These calculated values have been blurred a little, so none is exact.

In approximate HSE06+SOC, the VBO (Cd0.75Mg0.25S0.25Se0.75 relative to Hg0.125Zn0.875Te) associated with the Cd0.75Mg0.25S0.25Se0.75/Zn0.875Hg0.125Te heterojunction (substrate: CdS0.125Se0.875(001)) is about -1.1 eV.
According to approximate HSE06+SOC, the VBO (Cd0.1875Mg0.8125Se relative to Hg0.25Cd0.75S) for the Mg0.8125Cd0.1875Se/Cd0.75Hg0.25S heterojunction (substrate: InP(001)) equals about -0.1 eV.
System: Fe migration by the interstitial mechanism in ZnO (P63mc, wurtzite, charge +3, unpaired electrons: 5) (remark: In r2SCAN a form with the displaced host atom further from the guest, or the host further rearranged, lies up to 0.3 eV below the lowest compact form); functional: approximate HSE06; barrier to migration along the (0 0 1) plane: about 1.2 eV.
The approximate r²SCAN+rVV10 with HSE06 band edges number for the ΦBn of Fm-3m Al(110) on Pbam PbZrO3(001) (remark: this method failed a lab check: a barrier's change between two metals on one substrate) is about 0.47 eV.
The predicted Eb (neutral defects, > 0 is attractive) for the Al-vacancy pair (Al_Zn–V_Zn) in InGaZnO4 (#10, chemically ordered alloy) (remark: the host may rearrange around v_Zn(0)), using approximate HSE06, is about 1.72 eV.
